Estimated by a model fitted to DFT

compound  theory  remark  work of separation [J/m²]
Ca₄Al₆O₁₃(100) with a CrO₂(100) overlayer  estimated r2SCAN+rVV10  this method failed a lab check: work of separation  1.34
YNiBi(100) with a BaH₂(001) overlayer  estimated r2SCAN+rVV10  -  1.24
ZrIr₃(100) with a CuAl(001) overlayer  estimated r2SCAN+rVV10  -  5.93
VIr₃(111) with an Ir(110) overlayer  estimated r2SCAN+rVV10  -  5.3
Cmmm Nb5B6(010) on F-43m YPtSb(110)  estimated r2SCAN+rVV10  this method failed a lab check: work of separation  2.96
MgSe₂(100) with a PtGe₂(010) overlayer  estimated r2SCAN+rVV10  this method failed a lab check: work of separation  0.74
AlN(112̄0) with a PrHg(110) overlayer  estimated r2SCAN+rVV10  this method failed a lab check: work of separation  1.49
Fm-3m TaN(100) on I4/mcm Zr2Si(211)  estimated r2SCAN+rVV10  -  2.92
LiI(110) with a CoSi(110) overlayer  estimated r2SCAN+rVV10  this method failed a lab check: work of separation  0.46
Ni₂B(101) with a Ni₃Se₂(112̄0) overlayer  estimated r2SCAN+rVV10  -  3.64
Al₃Sc(111)/Ta-ended tungsten carbide-type TaN(0001) interface  estimated r2SCAN+rVV10  this method has passed no lab check, and failed one on pairs that react  4.26
SrIn₂P₂(0001) with a β-W(111) overlayer  estimated r2SCAN+rVV10  this method failed a lab check: work of separation  3.52
MnAs(101̄0) with a HgIn(112̄0) overlayer  estimated r2SCAN+rVV10  -  1.16
Pm-3n V3Si(100) on P63/mmc Pt2Si3(0001)  estimated r2SCAN+rVV10  -  3.79
In₄Se₃(010) with an Ir₂P(100) overlayer  estimated r2SCAN+rVV10  this method failed a lab check: work of separation  1.26
K₃As(101̄0) with a RbO(001) overlayer  estimated r2SCAN+rVV10  -  0.26
P-6m2 MoP(10-11) on R-3m RbNdSe2(0001)  estimated r2SCAN+rVV10  this method failed a lab check: work of separation  0.43
I41/amd Sn(100) on P-62m TaN(10-10)  estimated r2SCAN+rVV10  -  2.46
Pd(111)/ZrC(110) interface  estimated r2SCAN+rVV10  this method has passed no lab check, and failed one on pairs that react  4.5
LiC(101) with a CaTi₂O₄(001) overlayer  estimated r2SCAN+rVV10  this method failed a lab check: work of separation  1.18
Pd₃S(001) with an YSi(001) overlayer  estimated r2SCAN+rVV10  -  3.44
KH(110) with a V₃Ge(100) overlayer  estimated r2SCAN+rVV10  this method failed a lab check: work of separation  1.14
Mo₃B₂(110) with a Tl(0001) overlayer  estimated r2SCAN+rVV10  -  2.26
SnTe(110) with a RuB₂(110) overlayer  estimated r2SCAN+rVV10  this method failed a lab check: work of separation  1.22
Nb₃Au(100) with a Nb₅B₆(010) overlayer  estimated r2SCAN+rVV10  -  4.67
TlBr(110) with an Y₃Ge₅(011) overlayer  estimated r2SCAN+rVV10  this method failed a lab check: work of separation  0.81
La₄Ti₃O₁₂(101̄4) with a BaSrTi₂O₆(110) [perovskite (100)] overlayer  estimated r2SCAN+rVV10  -  1.49
Ag₂BaSnS₄(010) with a RbLuSe₂(0001) overlayer  estimated r2SCAN+rVV10  -  0.35
Fe₃Al(100) with an Au(111) overlayer  estimated r2SCAN+rVV10  -  3.37
YScO₃(001) with a NdScO₃(100) overlayer  estimated r2SCAN+rVV10  -  3.04
P-3m1 Sc2C(0001) on Pnma SrIn2O4(100)  estimated r2SCAN+rVV10  this method failed a lab check: work of separation  4.43
CuAu(101)/W₂C(101) interface  estimated r2SCAN+rVV10  this method has passed no lab check, and failed one on pairs that react  3.16